Surrogate-model predictions

At the ML-estimated r2SCAN+rVV10 level, the TaAs2(20-1)/NaCl(100) interface (remark: this method failed a lab check: work of separation) shows an ideal work of separation of 0.29 J/m².